SrNi$_2$N$_2$ in No. 139; ML-r2SCAN+U; mean field temperature 214 K
Yb$_6$AsP$_2$ in No. 12; ML-r2SCAN+rVV10; elastic constant (C11) 82 GPa
SiPd$_4$Pt$_5$ in No. 123; ML-DFT-r2SCAN; absorption of a small sphere in water (700 to 1350 nm) 2.8 μm²/μm³
KAcP$_2$O$_7$ in No. 14; ML-DFT-r2SCAN; gap slope with pressure 86 meV/GPa